Neural-network predictions (not first-principles results).

Q: What does ML-r2SCAN give for YAu2Sc (Fm-3m)?
A: The ρ(300 K) is 32.4 μΩ cm.

Task: estimate the ML-r2SCAN+rVV10 result for amorphous Si0.82Hf0.18O2 (remark: a learned potential made the glass).
Answer: formation energy per atom -3.07 eV/atom

Task: estimate the ML-r2SCAN, quasi-harmonic to first order result for Ru1 W4 (No. 87).
Answer: average linear CTE at room temperature (r2SCAN) 5.2 ppm/°C

Q: What does ML-r2SCAN+rVV10 give for rhombohedral LaAlO3(11-20) deposited on Ca3WO6(10-1) (remark: this method failed a lab check)?
A: The work of separation is 2.93 J m⁻².

Task: estimate the ML-r2SCAN result for Bi1 K1 Li2 Rh2 Y2 (No. 122).
Answer: B0 44.8 GPa

Task: estimate the ML-r2SCAN+U+rVV10 result for Bi1 I6 La1 (No. 162).
Answer: mh 1.76 mₑ

Task: estimate the ML-r2SCAN+rVV10 result for F-43m AlSb(110) on Fm-3m Cs2ZrCl6(110), fit 2 (remark: this method failed a lab check).
Answer: work of separation 0.20 J m⁻²

Task: estimate the ML-r2SCAN with HSE06 band edges result for antisite Cu on the Na sublattice in Cu1 Na7 Se12 Si1 Sn3 (No. 9) (in the growth regime where the defect forms most readily) (remark: further charges may be stable).
Answer: defect formation enthalpy with the Fermi energy at midgap 0.27 eV

Task: estimate the ML-r2SCAN+rVV10 result for amorphous Hf0.36Ti0.35B0.18Mg0.11O1.8 (remark: a learned potential made the glass).
Answer: formation energy per atom -3.31 eV/atom

Q: What does ML-r2SCAN give for TiV3CrSnTe12 (P42/n)?
A: The ΔEf is -0.42 eV/atom.

Q: What does ML-r2SCAN+rVV10 give for the (0001) surface of Hf3Ti3In2N10 (P63/mmc)?
A: The E_vac − E_VBM is 5.20 eV.

Task: estimate the ML-r2SCAN+rVV10 result for Im-3m Na(100) on Pm-3m TbHg(100), fit 4 (remark: this method failed a lab check).
Answer: work of separation 1.04 J m⁻²

Q: What does ML-r2SCAN+D4 give for Lu2 O2 S1 (No. 164)?
A: The G is 78 GPa.

Task: estimate the ML-r2SCAN result for Os3Al on an a-SiO2 substrate (remark: a learned potential made the glass).
Answer: unrelaxed work of separation 1.02 J m⁻²

Task: estimate the ML-r2SCAN+D3 result for amorphous Sb16Te84 (remark: a learned potential made the glass).
Answer: formation energy per atom 0.07 eV/atom

Task: estimate the ML-r2SCAN result for a Rh1 Se5 Y6(131) slab (No. 12).
Answer: surface energy σ 0.69 J m⁻²

Q: What does ML-r2SCAN+rVV10 give for an In1 N1(11-20) slab (No. 186) (from the bulk band edges)?
A: The E_vac − E_VBM is 5.44 eV.

Q: What does ML-r2SCAN+D3 give for amorphous Ge54Se30Si16 (remark: a learned potential made the glass)?
A: The predicted energy gap excluding band tails is 1.36 eV.

Task: estimate the ML-r2SCAN+rVV10 result for Mg1 Se4 Y2 (No. 62).
Answer: CBM effective mass 0.69 mₑ

Task: estimate the ML-r2SCAN result for a Bi1 Sn3 Ti12(112) slab (No. 47).
Answer: surface energy σ 1.64 J m⁻²

Task: estimate the ML-r2SCAN+rVV10 result for a Cu2 Mg1 S3(010) slab (No. 9).
Answer: work function φ 5.82 eV

Task: estimate the ML-r2SCAN result for ZrIr2/InP(001).
Answer: interface energy 0.40 J m⁻²

Task: estimate the ML-r2SCAN result for C1 Fe1 K1 O4 (No. 62).
Answer: ΔEf -1.73 eV/atom

Task: estimate the ML-r2SCAN result for Cs2 O7 P2 Sr1 (No. 58).
Answer: CBM effective mass 0.48 mₑ

Task: estimate the ML-r2SCAN result for Cu2As/c-BN(001).
Answer: interface energy 4.49 J m⁻²

Q: What does ML-r2SCAN+rVV10 give for Ba8 I1 P5 (No. 82)?
A: The CBM effective mass is 0.73 mₑ.

Q: What does ML-r2SCAN give for Ti in Mo at 400 K?
A: The Gibbs energy of GB segregation is -0.15 eV.

Q: What does ML-r2SCAN with HSE06 band edges give for Nb3Sb/F-terminated diamond(111) (remark: this method failed a lab check)?
A: The electron barrier height is 0.64 eV.

Task: estimate the ML-HSE06 result for S vacancy in CuHg2GaS4 (I-42m) (remark: further charges may be stable).
Answer: E(0/-) - E_VBM 1.08 eV

Q: What does ML-r2SCAN with HSE06 band edges give for substitutional S on the P site in Al1 P3 Si1 (No. 62) (remark: further charges may be stable)?
A: The E(0/-) - E_VBM is 1.00 eV.

Task: estimate the ML-HSE06 + spin-orbit coupling result for the Al0.25Ga0.75As0.375P0.625–Cd0.4375Mg0.5625S heterointerface (substrate: GaAs(001)) (remark: this method failed a lab check).
Answer: valence band offset of Al0.25Ga0.75As0.375P0.625 with respect to Cd0.4375Mg0.5625S 1.73 eV

Task: estimate the ML model of a dielectric-dependent hybrid + spin-orbit coupling result for the AgNbO3–Ba0.5Sr0.5ZrO3 heterointerface (substrate: BaSnO3(001)) (remark: this method failed a lab check).
Answer: valence band offset of AgNbO3 with respect to Ba0.5Sr0.5ZrO3 1.10 eV